Surrogate-model predictions

We ran ML-predicted r2SCAN+rVV10 on SrN2O6(110) with a LaMg3(110) overlayer (remark: this method failed a lab check: work of separation) and found that its W_sep is 2.6 J/m2. We ran ML-predicted r2SCAN+rVV10 on YCuS2(100) with a KF(100) overlayer and found that its W_sep is 0.5 J/m2. We ran ML-predicted r2SCAN+rVV10 on Sr2NI(11-20) with a ThO2(111) overlayer and found that its W_sep is 0.5 J/m2. We ran ML-predicted r2SCAN+rVV10 on BaMoO4(001) with a Ba2MgWO6(100) overlayer and found that its W_sep is 1.1 J/m2.